# A fitted model's guesses for materials that may not exist (not first-principles results)

Calculations on the (110) surface of Al$_{4}$RhIn (Cmcm, orthorhombic) with ML-r²SCAN yield an E$_{vac}$ − E$_{F}$ of 4.20 eV. With ML-r²SCAN, we obtain for the (021) surface of CuHf$_{2}$Sb$_{4}$ (Cmcm, orthorhombic) an E$_{vac}$ − E$_{F}$ of 4.65 eV.